| crystal | symmetry | functional | ρλ [×10⁻¹⁶ Ω m²] |
|---|---|---|---|
| Nb5Ir4Au | P4/mmm | ML-DFT (r2SCAN) | 7.5 |
| Pt3RuNb4 | No. 139 | ML-DFT (r2SCAN) | 7.8 |
| ZnNb2Hf2 | No. 139 | ML-DFT (r2SCAN) | 8.8 |
| Ni3Zr4 | No. 148 | ML-DFT (r2SCAN) | 20.4 |
| Pt5Ir3P3 | No. 47 | ML-DFT (r2SCAN) | 18.3 |
| In2Rh3Mg3 | No. 47 | ML-DFT (r2SCAN) | 16.9 |
| Ru3NiSc2Nd7 | No. 186 | ML-DFT (r2SCAN) | 37.8 |
| Zr2CaSrS4 | No. 10 | ML-r²SCAN+rVV10 | 19.0 |
| NiCr3P4 | No. 6 | ML-DFT (r2SCAN) | 28.6 |
| FeNi2MoRh12 | P2/m | ML-DFT (r2SCAN) | 9.7 |
| Ga6Ca2Sr | No. 191 | ML-DFT (r2SCAN) | 21.3 |
| SnZnRh2 | No. 63 | ML-DFT (r2SCAN) | 12.8 |
| AgTi14S2 | No. 148 | ML-DFT (r2SCAN) | 28.8 |
| InTi6Se | No. 38 | ML-DFT (r2SCAN) | 32.6 |
| Be4RuMn | No. 216 | ML-DFT (r2SCAN) | 19.1 |
| Ga2PtNa5 | No. 55 | ML-DFT (r2SCAN) | 32.7 |
| AlCu2Ti5 | No. 139 | ML-DFT (r2SCAN) | 18.4 |
| CoS | No. 194 | ML-DFT (r2SCAN) | 17.3 |
| BiOsTi | No. 189 | ML-DFT (r2SCAN) | 29.0 |
| Mo2AgInNb3Ta4 | No. 123 | ML-DFT (r2SCAN) | 12.7 |
| BiScZr | No. 107 | ML-DFT (r2SCAN) | 19.5 |
| Pt4NiY2As3 | No. 115 | ML-DFT (r2SCAN) | 19.0 |
| CoNbSi3 | No. 65 | ML-DFT (r2SCAN) | 22.2 |
| Ti2PdGe | C2 | ML-DFT (r2SCAN) | 22.8 |
| Ca3PtSn5 | P-62m | ML-DFT (r2SCAN) | 21.1 |
| LaNb3Ag2Ge4Mo | No. 81 | ML-DFT (r2SCAN) | 36.5 |
| Hf6YP4 | No. 174 | ML-DFT (r2SCAN) | 32.1 |
| BiLa2NF | No. 119 | ML-DFT (r2SCAN) | 29.9 |
| Fe3Ta2Ti2 | No. 225 | ML-DFT (r2SCAN) | 14.7 |
| Ag5Zn12Y2 | No. 166 | ML-DFT (r2SCAN) | 16.1 |
| Ir2Ca4Mg | No. 46 | ML-DFT (r2SCAN) | 27.6 |
| Al3Ba2Si | No. 25 | ML-DFT (r2SCAN) | 35.8 |